Estimates, from a fitted model

# ML-estimated band gap [eV]; ML-estimated indentation hardness [GPa]; ML-estimated melting point [K]; ML-estimated θ_D [kelvins]; ML-estimated shear modulus [GPa]
Ag4P2O7 3.17 2.22 1004 228 14.9
K0.6Na0.4Ag2PS4 2.89 1.65 966 226 14.8
Pb2Si4O9F2 5.01 5.8 1316 385 42.5
Na2ZrCr3O12 2.28 3.98 1161 356 22.6
Li0.8Na1.2SnTeO6 3.76 4.62 1478 463 57
Na2SnSe3 2.27 0.89 868 177 10.0
Rb2ZrS3 2.44 1.40 1269 203 13.3
NaLaTe2 2.33 1.25 1447 179 15.9
Cu1.95S4SiTl0.05Zn 2.94 3.97 1354 352 34.3
CsHo2Ag3S0.5Te4.5 1.32 1.48 1282 164 18.3
Nd0.4Sc0.6MnO3 (Pnma) 1.18 12.3 2036 502 73
CdAg2GeTe4 0.73 1.46 913 162 14.1
AgGa0.3Ho0.7Te2 0.97 1.56 1224 180 19.9
SnGeTe 0.43 1.62 736 189 17.5
SbIO 2.27 1.41 747 157 15.2
Li0.5Mg0.5Ge0.9Ga1.1N3 3.63 12.8 1748 605 86